# Learned estimates of DFT results for real and hypothetical materials

Calculations on RaCuP2O7 [#2] with ML-GW (G0W0 from r2SCAN) yield a predicted VBM–CBM gap of 4.22 eV.
Calculations on MgV10Co6O29 (021) [#3] (from the bulk band edges) with ML-HSE06 yield an E_vac − E_VBM of 6.92 eV.
With ML-r2SCAN with HSE06 band edges, we obtain for the Nb3Ir/SiGe (110) interface (remark: this method failed a lab check) a ΦBn of 0.60 eV.
With ML-r2SCAN+rVV10, we obtain for Nb (110) in contact with Ti-ended 312 MAX-type Ti3SiC2 (0001) (remark: this method failed a lab check) a reversible work per unit area to separate the interface into two free surfaces of 4.49 J m-2.
With ML-r2SCAN+rVV10, we obtain for bilayer WCu2Se4 (remark: this method failed a lab check) an energy per unit area required to separate the layers of 0.311 J m-2.
With ML-r²SCAN, we obtain for CaCrCoGe2 (102) [#129] a surface energy γ of 1.21 J m-2.
Calculations on C28H22Cd3O20P4 [#2] with ML-GW (G0W0 from r2SCAN) yield a predicted VBM–CBM gap of 5.57 eV.
Calculations on NaLi3Be2Br8 [#51] with ML-r²SCAN yield a high-frequency dielectric constant of 3.02.